gallium aluminum arsenide (Ga7AlAs8) (space group F-43m, no. 216), point defect As_Al, Δμ at the growth limit of lowest defect ΔH_f | ML-r2SCAN with HSE06 band edges (remark: further charges may be stable) | formation energy with Fermi level in mid gap 1.50 eV
CaSnO3 (space group R-3), Y on Ca's site, in the growth that favours it most | ML-r2SCAN with HSE06 band edges (remark: further charges may be stable) | formation energy with Fermi level in mid gap -0.73 eV
potassium beryllium phosphate (KBePO4) (space group Pna2_1, no. 33), point defect Sr_K, Δμ at the growth limit of lowest defect ΔH_f | ML-r2SCAN with HSE06 band edges (remark: further charges may be stable) | formation energy with Fermi level in mid gap 0.21 eV
LaNbO4 (space group C2/c), F on O's site, in the growth that favours it most | ML-r2SCAN with HSE06 band edges (remark: further charges may be stable) | formation energy with Fermi level in mid gap -0.45 eV
SrGeTeO6 (space group P312, no. 149), point defect V_Te, Δμ at the growth limit of lowest defect ΔH_f | ML-r2SCAN with HSE06 band edges (remark: further charges may be stable) | formation energy with Fermi level in mid gap 8.45 eV
thallium plutonium vanadium oxide (TlPuVO6) (space group Pm, no. 6), point defect H_i | an ML model of the study of a defect (r2SCAN, against HSE06's band edges) (remark: further charges may be stable) | defect's formation energy in mid-gap, under the growth that favours it -0.10 eV
Mg2SeS (space group R3m), Se vacancy, in the growth that favours it most | ML-r2SCAN with HSE06 band edges (remark: further charges may be stable) | formation energy with Fermi level in mid gap 1.22 eV
RbCd2(HAsO4)(AsO4) (space group P-1, no. 2), point defect O_i, Δμ at the growth limit of lowest defect ΔH_f | ML-r2SCAN with HSE06 band edges (remark: further charges may be stable) | formation energy with Fermi level in mid gap 2.49 eV
calcium silicon nitride (CaSiN2) (space group Pbca, no. 61), point defect B_Si | an ML model of the study of a defect (r2SCAN, against HSE06's band edges, with one trapped carrier's self-interaction removed) (remark: further charges may be stable) | defect's formation energy in mid-gap, under the growth that favours it 1.66 eV
NaB3 (space group P4/mbm), Mg on Na's site | an ML model of the study of a defect (r2SCAN, against HSE06's band edges) (remark: further charges may be stable) | defect's formation energy in mid-gap, under the growth that favours it 1.07 eV
Cu2ZnSiSe2S2 (space group C2, no. 5), point defect Ta_Cu | an ML model of the study of a defect (r2SCAN, against HSE06's band edges) (remark: further charges may be stable) | defect's formation energy in mid-gap, under the growth that favours it 4.34 eV
calcium zinc oxide (Ca2ZnO3) (space group C2/c, no. 15), point defect Ca_i, Δμ at the growth limit of lowest defect ΔH_f | ML-r2SCAN with HSE06 band edges (remark: further charges may be stable) | formation energy with Fermi level in mid gap 3.44 eV
barium gadolinium tantalum oxide (Ba2GdTaO6) (space group I4/m, no. 87), point defect N_O, Δμ at the growth limit of lowest defect ΔH_f | ML-r2SCAN with HSE06 band edges (remark: further charges may be stable) | formation energy with Fermi level in mid gap 1.38 eV
yttrium lutetium oxide (Y3LuO6) (space group Cmc2_1, no. 36), point defect Ho_Y, Δμ at the growth limit of lowest defect ΔH_f | ML-r2SCAN with HSE06 band edges (remark: further charges may be stable) | formation energy with Fermi level in mid gap 0.05 eV
Cu2ZnSiTe2S2 (space group C2, no. 5), point defect Fe_Zn, Δμ at the growth limit of lowest defect ΔH_f | ML-r2SCAN with HSE06 band edges (remark: further charges may be stable) | formation energy with Fermi level in mid gap 0.27 eV
magnesium cadmium telluride (Mg3CdTe4) (space group P-43m, no. 215), point defect H_i | an ML model of the study of a defect (r2SCAN+rVV10, against HSE06's band edges) (remark: further charges may be stable) | defect's formation energy in mid-gap, under the growth that favours it 2.01 eV
Ag7CuGa8Se8S8 (space group P1, no. 1), point defect Pt_Ag | an ML model of the study of a defect (r2SCAN+rVV10, against HSE06's band edges) (remark: further charges may be stable) | defect's formation energy in mid-gap, under the growth that favours it 1.79 eV
Na2Ge3P3 (space group C2/m, no. 12), point defect Se_P, Δμ at the growth limit of lowest defect ΔH_f | ML-r2SCAN with HSE06 band edges (remark: further charges may be stable) | formation energy with Fermi level in mid gap 1.35 eV
Mg2GaSbN4 (space group Pmn2_1, no. 31), vanadium-for-Ga substitution | an ML model of the study of a defect (r2SCAN, against HSE06's band edges) (remark: further charges may be stable) | defect's formation energy in mid-gap, under the growth that favours it 0.87 eV
lanthanum calcium niobium nitride (LaCa2NbN4) (space group Pmn2_1, no. 31), point defect Nb_Ca, Δμ at the growth limit of lowest defect ΔH_f | ML-r2SCAN with HSE06 band edges (remark: further charges may be stable) | formation energy with Fermi level in mid gap 1.31 eV
aluminum tin oxide (Al2SnO5) (space group Cmcm, no. 63), point defect Pd_i | an ML model of the study of a defect (r2SCAN, against HSE06's band edges, with one trapped carrier's self-interaction removed) (remark: further charges may be stable) | defect's formation energy in mid-gap, under the growth that favours it 2.45 eV
Si5Se6S4 (space group I-4), Se on S's site, in the growth that favours it most | ML-r2SCAN with HSE06 band edges (remark: further charges may be stable) | formation energy with Fermi level in mid gap -0.05 eV
LaZnPO (space group R-3m), interstitial H | an ML model of the study of a defect (r2SCAN, against HSE06's band edges) (remark: further charges may be stable) | defect's formation energy in mid-gap, under the growth that favours it 0.95 eV
calcium aluminum arsenide (CaAl2As2) (space group R-3m, no. 166), point defect V_As, Δμ at the growth limit of lowest defect ΔH_f | ML-r2SCAN+rVV10 with HSE06 band edges (remark: further charges may be stable) | formation energy with Fermi level in mid gap 2.34 eV
indium aluminum antimonide (In7AlSb8) (space group F-43m, no. 216), point defect Ni_Sb | an ML model of the study of a defect (r2SCAN+rVV10, against HSE06's band edges) (remark: further charges may be stable) | defect's formation energy in mid-gap, under the growth that favours it 2.35 eV
Zn4SeS3 (space group R3m, no. 160), point defect Cl_S, Δμ at the growth limit of lowest defect ΔH_f | ML-r2SCAN with HSE06 band edges (remark: further charges may be stable) | formation energy with Fermi level in mid gap 0.31 eV
zinc titanium selenide (ZnTiSe3) (space group R3c, no. 161), point defect Ag_i | an ML model of the study of a defect (r2SCAN, against HSE06's band edges) (remark: further charges may be stable) | defect's formation energy in mid-gap, under the growth that favours it 0.77 eV
Pb3SiTi2O9 (space group Cm, no. 8), point defect Ti_Si, Δμ at the growth limit of lowest defect ΔH_f | ML-r2SCAN with HSE06 band edges (remark: further charges may be stable) | formation energy with Fermi level in mid gap 0.15 eV
Bi2OS2 (space group P4/nmm, no. 129), point defect Cu_i | an ML model of the study of a defect (r2SCAN+rVV10, against HSE06's band edges) (remark: further charges may be stable) | defect's formation energy in mid-gap, under the growth that favours it 0.33 eV
copper gallium ditelluride (CuGaTe2) (space group I-42d, no. 122), point defect F_Te, Δμ at the growth limit of lowest defect ΔH_f | ML-r2SCAN+rVV10 with HSE06 band edges (remark: further charges may be stable) | formation energy with Fermi level in mid gap 2.16 eV
bismuth indium selenide (BiInSe3) (space group R3m, no. 160), point defect Bi_In, Δμ at the growth limit of lowest defect ΔH_f | ML-r2SCAN+rVV10 with HSE06 band edges (remark: further charges may be stable) | formation energy with Fermi level in mid gap 0.05 eV
barium strontium oxide (Ba2SrO3) (space group Immm, no. 71), point defect V_Sr, Δμ at the growth limit of lowest defect ΔH_f | ML-r2SCAN with HSE06 band edges (remark: further charges may be stable) | formation energy with Fermi level in mid gap 0.38 eV